Estimates, from a fitted model

# ML-estimated bandgap [electron-volts]
Ca0.9Cd0.1In2O4, 3.83
In0.11Ga0.89Se, 1.96
Pb1 S4 Tl1 V1, 1.39
Hg1 Na2 S4 Sn1, 2.37
CsInSn2S5.95Se0.05 [R-3m], 2.41
CsBi8.28Sn0.72Hg4Se18, 0.74
Al6 P4 Sr1, 1.05
Br1 O1 Sb1, 2.99